Estimated by a model fitted to DFT

ZrSiO4 (space group I41/amd), Be on Zr's site next to Ge on Si's site / ML-estimated HSE06 hybrid DFT / pair binding energy for Be_Zr[0] + Ge_Si[0] → (Be_Zr–Ge_Si)[0] (energy cost of separating the pair): 0.52 eV
4H-silicon carbide (space group P6₃mc, No. 186), Cl substitutional on Si complexed with a C interstitial / surrogate HSE06 hybrid DFT / pair binding energy for neutral defects (energy cost of separating the pair): 4.19 eV
wurtzite gallium nitride (space group P6₃mc, No. 186), P substitutional on N complexed with an interstitial Mn atom / ML-HSE06 hybrid DFT / pair binding energy for neutral defects (energy cost of separating the pair): 0.21 eV
2H-MoS2 (space group P63/mmc), Al on Mo's site next to N on S's site / ML-predicted HSE06 hybrid DFT / pair binding energy for Al_Mo[2−] + N_S[−] → (Al_Mo–N_S)[3−] (energy cost of separating the pair): -0.59 eV
zinc blende gallium arsenide (space group F-43m, No. 216), C substitutional on As complexed with a W substitutional on Ga / ML-estimated HSE06 hybrid DFT / pair binding energy for p-type limit, EF = Ev (energy cost of separating the pair): 0.89 eV
HZO (HfZrO₄) (space group Pc, No. 7), Mg substitutional on Zr complexed with a Se substitutional on O, ordered alloy structure / surrogate HSE06 hybrid DFT / pair binding energy for Mg_Zr[2−] + Se_O[2+] → (Mg_Zr–Se_O)[0] (energy cost of separating the pair): 1.72 eV
2H-WS2 (space group P63/mmc), Cd on W's site next to W on S's site / ML-estimated HSE06 hybrid DFT / pair binding energy for Cd_W[2−] + W_S[0] → (Cd_W–W_S)[2−] (energy cost of separating the pair): 0.37 eV
wurtzite AlN (space group P63mc), Ag on Al's site next to interstitial Fe / ML-HSE06 hybrid DFT / pair binding energy for Ag_Al[2−] + Feᵢ[+] → (Ag_Al–Feᵢ)[−] (energy cost of separating the pair): 1.7 eV